Machine-learning estimates for real and hypothetical materials (not calculations):

ML-r2SCAN+U run on NiSi2O5 (Pbcn, orthorhombic) finished: magnetization M = 0.00 μ_B/atom
ML-r2SCAN+U run on Ta2Cr2Fe2BiO12 (C2/c, monoclinic) finished: Debye temperature Θ_D based on the mean phonon frequency ⟨ω⟩ = 689 K
ML-r2SCAN+rVV10 run on Na2Pt2In (P-3m1, trigonal) finished: magnetization M = 0.00 μ_B/atom
ML-DFT (r2SCAN) run on Zr6Tl4Cr3Te2Se9S5 (Cm) finished: magnetization M = 0.00 μ_B/atom